Surrogate-model predictions

1. monoclinic HfO2, nearest-neighbor pair of an extra, interstitial Fe atom and C at an O site: ML-estimated HSE06 (remark: shallow levels aren't counted) +4/+2 ionization level above the VBM 2.34 eV
2. 4H-SiC in P63mc, complex of Cr at a site normally held by Si and a single Ga atom replacing Si at nearest-neighbour separation: ML-predicted HSE06 (remark: shallow levels aren't counted) location of ε(-1/-2) above the valence band edge 2.84 eV